Machine-learning estimates, not calculations

Nb2Se (001)/CaIr2P2 (10-10) | estimated r2SCAN+rVV10 (remark: this method failed a lab check: work of separation) | work of interfacial separation 1.6 J/m2
MoP (10-10)/Nb2Se3 (10-1) | estimated r2SCAN+rVV10 | work of interfacial separation 0.6 J/m2
Ce (001)/LiAlO2 (100) interface | estimated r2SCAN+rVV10 (remark: this method failed a lab check: a work of adhesion's change between two substrates) | work of separation (WoS) 0.7 J/m2
TiB2 (10-12)/Pt (100) | estimated r2SCAN+rVV10 | work of interfacial separation 5.6 J/m2
PtSi (101)/Pt2Ge3 (001) | estimated r2SCAN+rVV10 | work of interfacial separation 2.4 J/m2
Ni (111)/TiAl-terminated Ti3AlN (001) interface | estimated r2SCAN+rVV10 (remark: this method has passed no lab check, and failed one on pairs that react) | work of separation (WoS) 4.2 J/m2
La10Si8O3 (10-10)/FePt (101) | estimated r2SCAN+rVV10 | work of interfacial separation 2.8 J/m2
A15 W (110)/Nb (100) | estimated r2SCAN+rVV10 | work of interfacial separation 5.3 J/m2
CaS (100)/cubic GeTe (110) | estimated r2SCAN+rVV10 | work of interfacial separation 0.5 J/m2
Hf3AlN (021)/Hf (10-10) | estimated r2SCAN+rVV10 | work of interfacial separation 4.7 J/m2
Im-3m Nb(111) on P63/mmc PdTe(10-10) | estimated r2SCAN+rVV10 | work of interfacial separation 3.2 J/m2
TiAl3 (101)/ScVO4 (110) | estimated r2SCAN+rVV10 (remark: this method failed a lab check: work of separation) | work of interfacial separation 2.2 J/m2
Pa-3 MgSe2(110) on F-43m BP(110) | estimated r2SCAN+rVV10 | work of interfacial separation 1.1 J/m2
Rb2Se3 (010)/CsPbCl3 (100) | estimated r2SCAN+rVV10 | work of interfacial separation 0.5 J/m2
Nb (110)/YAg (110) | estimated r2SCAN+rVV10 | work of interfacial separation 2.7 J/m2
Rh (111)/CuInS2 (101) | estimated r2SCAN+rVV10 (remark: this method failed a lab check: work of separation) | work of interfacial separation 2.2 J/m2
Ca (100)/cubic C (100) | estimated r2SCAN+rVV10 (remark: this method failed a lab check: work of separation) | work of interfacial separation 3.5 J/m2
Sr(111) on MoSi2(001) (molybdenum disilicide structure) | estimated r2SCAN+rVV10 (remark: this method has passed no lab check, and failed one on pairs that react) | work of separation (WoS) 2.2 J/m2
AuI (001)/BiInO3 (110) | estimated r2SCAN+rVV10 | work of interfacial separation 0.3 J/m2
Ag3Sn (021)/Nb3B2 (110) | estimated r2SCAN+rVV10 | work of interfacial separation 3.1 J/m2
Imm2 Cu2SnTe3(010) on R-3m RbSmSe2(0001) | estimated r2SCAN+rVV10 (remark: this method failed a lab check: work of separation) | work of interfacial separation 0.3 J/m2
Tm (10-11)/Os (0001) | estimated r2SCAN+rVV10 | work of interfacial separation 4.2 J/m2
Fm-3m Rb2PtCl6(100) on F-43m BAs(110) | estimated r2SCAN+rVV10 | work of interfacial separation 0.2 J/m2
TiSi2 (010) [Cmcm]/SrTiN2 (001) | estimated r2SCAN+rVV10 (remark: this method failed a lab check: work of separation) | work of interfacial separation 1.1 J/m2
Nb (110)/ZnSe (110) | estimated r2SCAN+rVV10 (remark: this method failed a lab check: work of separation) | work of interfacial separation 2.1 J/m2
B13C2 (01-12)/ZnGa2O4 (111) | estimated r2SCAN+rVV10 (remark: this method failed a lab check: work of separation) | work of interfacial separation 3.9 J/m2
TiSi (210)/NiSi (011) | estimated r2SCAN+rVV10 | work of interfacial separation 2.9 J/m2
Cu (110)/LiI (111) | estimated r2SCAN+rVV10 (remark: this method failed a lab check: work of separation) | work of interfacial separation 0.8 J/m2
Ag3Sn (021)/SnO2 (101) | estimated r2SCAN+rVV10 (remark: this method failed a lab check: work of separation) | work of interfacial separation 1.2 J/m2
K (110)/MoN (10−11) interface | estimated r2SCAN+rVV10 (remark: this method has passed no lab check, and failed one on pairs that react) | work of separation (WoS) 1.1 J/m2
InBO3 (10-11)/MgSiN2 (010) | estimated r2SCAN+rVV10 | work of interfacial separation 1.7 J/m2
LaNi2 (111)/TaRuSb (100) | estimated r2SCAN+rVV10 (remark: this method failed a lab check: work of separation) | work of interfacial separation 2.3 J/m2